Predictions of a model fitted to DFT for materials that may not exist

According to ML-r²SCAN+rVV10 with HSE06 band edges, a L12 NbIr3 (100) contact on orthorhombic Si2CN4 (100) (remark: this method failed a lab check) has a φBp of 2.62 eV.
According to ML-r²SCAN, KTi2N3 (No. 36) has a lattice vibrational free energy at 200 K of 59.7 meV per atom.
According to ML-r²SCAN+rVV10, Ca2CdPbSe4F2 (No. 156) has a R at λ = 450 nm of 22.5 %.
According to ML-DD-RSH-CAM, a F self-interstitial (F_{i}) in NiSe2F10 (No. 15) (remark: further charges may be stable) has a (0/-) defect level below the bottom of the conduction band of 4.12 eV.
According to ML-r²SCAN, BaCaAl2Ag2 (No. 87) has a bulk modulus B of 41 GPa.
At the ML-r²SCAN level, La3GeC (No. 221) shows a localized surface plasmon resonance quality factor −ε1/ε2 at 633 nm of 0.01.
According to ML-r²SCAN+rVV10, Pb4OS3 (No. 31) has an effective mass of holes in the c direction of 0.58 m₀.
According to ML-r²SCAN+rVV10, C5H5CuTlMo3O (No. 15) has a ν of 0.290.
According to ML-r²SCAN, Y3Zn2In (No. 123) has a reflectance trough wavelength of 457 nm.
According to ML-r²SCAN and r²SCAN+rVV10, strontium thioaluminate (No. 66) has an ε_ion of 3.67.
At the ML-r²SCAN level, La2Mg4TiAu (No. 38) (remark: probably metallic, and in good metals electrons carry most of the heat) shows a minimum lattice thermal conductivity of 0.539 W m-1 K-1.
According to ML-HSE06, a (0 1 0)-oriented surface of Mg3WO6 (No. 14) (from the bulk band edges) has an E_vac − E_CBM of 3.37 eV.